Machine-learning estimates for known or invented materials:

* Ca2Pt3Sb4 (space group I4/mmm): ML-DFT-r2SCAN predicted band-gap energy 0.0 eV
* magnesium hexafluorostannate (space group P1, No. 1): ML-DFT-r2SCAN (remark: without LO-TO splitting) ω_max(Γ) 630 cm-1
* Ba4P3 (space group Pbam), (201) surface, from the bulk band edges: ML-r²SCAN+rVV10 valence band maximum below the vacuum level 2.5 eV
* MoSe2 monolayer/Tl(10-10): ML-r²SCAN+rVV10 unrelaxed work of adhesion 0.4 J m-2